Approximate values from a learned model for materials that may not exist:

Q: What does ML-HSE06 give for monoclinic AgRhTe₄ (P2/m)?
A: The estimated electronic band gap is 0.0 eV.

Q: What does ML-HSE06 give for hexagonal KClO₄·3H₂O (P6₃mc)?
A: The estimated electronic band gap is 7.2 eV.

Q: What does ML-HSE06 give for TaPCl10 (P-1)?
A: The estimated electronic band gap is 3.9 eV.

Q: What does ML-HSE06 give for tetragonal Hf₅Se₄ (I4/m)?
A: The estimated electronic band gap is 0.0 eV.

Q: What does ML-HSE06 give for La2SnSb (Cmcm)?
A: The estimated electronic band gap is 0.0 eV.

Q: What does ML-HSE06 give for monoclinic Li₂PuSbSe₄ (P2/m)?
A: The estimated electronic band gap is 1.6 eV.

Q: What does ML-HSE06 give for triclinic La₂CrN₃ (P-1)?
A: The estimated electronic band gap is 0.8 eV.

Task: estimate the ML-HSE06 result for hexagonal Cs₂CuH₃ (P6₃/mmc).
Answer: estimated electronic band gap 2.7 eV

Task: estimate the ML-HSE06 result for monoclinic YNbOF₄ (C2).
Answer: estimated electronic band gap 1.9 eV

Q: What does ML-HSE06 give for Cd2Se3S (Pm)?
A: The estimated electronic band gap is 1.2 eV.

Task: estimate the ML-HSE06 result for hexagonal W₂SeS₃ (P6₃/mmc).
Answer: estimated electronic band gap 1.5 eV

Q: What does ML-HSE06 give for AsS3 (P1)?
A: The estimated electronic band gap is 2.7 eV.